Machine-learning estimates for real and hypothetical materials

With ML-r2SCAN shifted to the HSE06 gap, we obtain for NaZrO(AsO4) (space group C2/c) an α_dir(589 nm) of 0.0 per μm.
Calculations on Na₂Li₈Mo₁₁W₂O₄₄ (space group P1̄, no. 2) with ML-r2SCAN shifted to the HSE06 gap yield an α_dir(589 nm) of 0.0 per μm.
With ML-r2SCAN shifted to the HSE06 gap, we obtain for NiP₁₀Pd (space group Pmc2₁, no. 26) an α_dir(589 nm) of 21.7 per μm.
Calculations on Cr₂GeO₄F₂ (space group P2₁, no. 4) with ML-r2SCAN+U shifted to the HSE06 gap yield an α_dir(589 nm) of 0.0 per μm.
Calculations on Os₁₂H₄₀As₂Ti₃N₈S₈ (space group P1̄, no. 2) with ML-r2SCAN+rVV10 shifted to the HSE06 gap yield an α_dir(589 nm) of 2.6 per μm.
Calculations on SrRuO₄ (space group I4₁/amd, no. 141) with ML-r2SCAN+U shifted to the HSE06 gap yield an α_dir(589 nm) of 0.0 per μm.
Calculations on C₂H₅IN₆PbSe (space group P2₁/c, no. 14) with ML-r2SCAN shifted to the HSE06 gap + SOC yield an α_dir(589 nm) of 0.0 per μm.
Calculations on CuV₃(PO₄)₆ (space group R3, no. 146) with ML-r2SCAN shifted to the HSE06 gap yield an α_dir(589 nm) of 0.1 per μm.
Calculations on C₉F₁₀N₂S (space group P1̄, no. 2) with ML-r2SCAN+rVV10 shifted to the HSE06 gap yield an α_dir(589 nm) of 0.0 per μm.
Calculations on B14H24Sn2 (space group C2/m) with ML-r2SCAN+rVV10 shifted to the HSE06 gap yield an α_dir(589 nm) of 0.0 per μm.
With ML-r2SCAN+U shifted to the HSE06 gap, we obtain for Na₄CoF₇ (space group P1̄, no. 2) an α_dir(589 nm) of 0.0 per μm.
Calculations on BaZn(TeO₃)Cl₂ (space group Pnma, no. 62) with ML-r2SCAN shifted to the HSE06 gap yield an α_dir(589 nm) of 0.0 per μm.
Calculations on C13H14FeS5 (space group P-1) with ML-r2SCAN+rVV10 shifted to the HSE06 gap yield an α_dir(589 nm) of 3.1 per μm.
With ML-r2SCAN+rVV10 shifted to the HSE06 gap, we obtain for C₉H₁₅ClN₂O₃ (space group Pm, no. 6) an α_dir(589 nm) of 0.0 per μm.
With ML-r2SCAN shifted to the HSE06 gap, we obtain for Ba₆Sr₃Sc₄Sb₂O₁₈ (space group P2₁/c, no. 14) an α_dir(589 nm) of 0.0 per μm.
Calculations on Cu2MgGeSe4 (space group Pmn21) with ML-r2SCAN shifted to the HSE06 gap yield an α_dir(589 nm) of 10.0 per μm.